A fitted model's guesses for materials that may not exist (not simulated directly)

## junction between AlGaSb (43.75% Al) and In0.625Ga0.375As0.8125Sb0.1875, (110) orientation, at the in-plane lattice constant of InAs
ML-HSE06+SOC results
remark: this method failed a lab check
hole barrier from Al0.4375Ga0.5625Sb into In0.625Ga0.375As0.8125Sb0.1875: 0.25 eV

## In0.625Al0.375As0.625Sb0.375/In0.5625Al0.4375As0.6875P0.3125 on InP(110)
ML-HSE06+SOC results
remark: this method failed a lab check
hole barrier from In0.625Al0.375As0.625Sb0.375 into In0.5625Al0.4375As0.6875P0.3125: 0.74 eV

## junction between MgS and Si0.71875Ge0.1875Sn0.09375, (110) orientation, at the in-plane lattice constant of Ge
ML-HSE06+SOC results
remark: this method failed a lab check
hole barrier from MgS into Si0.71875Ge0.1875Sn0.09375: -2.40 eV

## junction between HgCdTe (56.25% Hg) and Hg0.375Cd0.625S0.3125Te0.6875, (001) orientation, at the in-plane lattice constant of CdTe
ML-HSE06+SOC results
remark: this method failed a lab check
hole barrier from Hg0.5625Cd0.4375Te into Hg0.375Cd0.625S0.3125Te0.6875: 0.16 eV

## junction between In0.6875Al0.3125As0.8125P0.1875 and In0.625Ga0.375As0.625Sb0.375, (001) orientation, at the in-plane lattice constant of InP
ML-HSE06+SOC results
remark: this method failed a lab check
hole barrier from In0.6875Al0.3125As0.8125P0.1875 into In0.625Ga0.375As0.625Sb0.375: -0.72 eV

## junction between InGaAs (56.25% In) and GaAsSb (12.5% Sb), (001) orientation, at the in-plane lattice constant of In0.375Al0.625As
ML-HSE06+SOC results
remark: this method failed a lab check
hole barrier from In0.5625Ga0.4375As into GaAs0.875Sb0.125: -0.15 eV

## junction between InGaAs (18.75% In) and AlPSb (31.25% Sb), (001) orientation, at the in-plane lattice constant of InP
ML-HSE06+SOC results
remark: this method failed a lab check
hole barrier from In0.1875Ga0.8125As into AlP0.6875Sb0.3125: 0.24 eV

## Al0.4375Ga0.5625As/In0.9375Ga0.0625As0.5P0.5 on GaAs(001)
ML-HSE06+SOC results
remark: this method failed a lab check
hole barrier from Al0.4375Ga0.5625As into In0.9375Ga0.0625As0.5P0.5: -0.28 eV

## junction between ZnCdSe (43.75% Zn) and InAsP (18.75% P), (001) orientation, at the in-plane lattice constant of GaSb
ML-HSE06+SOC results
remark: this method failed a lab check
hole barrier from Zn0.4375Cd0.5625Se into InAs0.8125P0.1875: -0.64 eV

## AlAs0.3125P0.6875/In0.9375Al0.0625P on GaAs(110)
ML-HSE06+SOC results
remark: this method failed a lab check
hole barrier from AlAs0.3125P0.6875 into In0.9375Al0.0625P: -0.47 eV

## junction between AlGaN (31.25% Al) and ZnO, (0001) orientation, at the in-plane lattice constant of GaN
ML-HSE06+SOC results
remark: this method failed a lab check
hole barrier from Al0.3125Ga0.6875N into ZnO: -0.31 eV

## junction between InP and In0.8125Al0.1875As0.875Sb0.125, (001) orientation, at the in-plane lattice constant of InP
ML-HSE06+SOC results
remark: this method failed a lab check
hole barrier from InP into In0.8125Al0.1875As0.875Sb0.125: -0.63 eV

## junction between Zn0.375Mg0.625S0.5Te0.5 and Hg0.4375Zn0.5Mg0.0625Se, (001) orientation, at the in-plane lattice constant of In0.5Ga0.5As
ML-HSE06+SOC results
remark: this method failed a lab check
hole barrier from Zn0.375Mg0.625S0.5Te0.5 into Hg0.4375Zn0.5Mg0.0625Se: 0.03 eV

## junction between AlAsSb (43.75% Sb) and In0.375Al0.125Ga0.5As0.5625P0.4375, (001) orientation, at the in-plane lattice constant of GaAs0.5625P0.4375
ML-HSE06+SOC results
remark: this method failed a lab check
hole barrier from AlAs0.5625Sb0.4375 into In0.375Al0.125Ga0.5As0.5625P0.4375: 0.37 eV

## junction between AlAs and Al0.3125Ga0.6875As0.9375Sb0.0625, (001) orientation, at the in-plane lattice constant of InP
ML-HSE06+SOC results
remark: this method failed a lab check
hole barrier from AlAs into Al0.3125Ga0.6875As0.9375Sb0.0625: -0.47 eV

## junction between In0.3125Al0.6875As0.9375P0.0625 and AlGaAs (87.5% Al), (110) orientation, at the in-plane lattice constant of GaSb
ML-HSE06+SOC results
remark: this method failed a lab check
hole barrier from In0.3125Al0.6875As0.9375P0.0625 into Al0.875Ga0.125As: 0.02 eV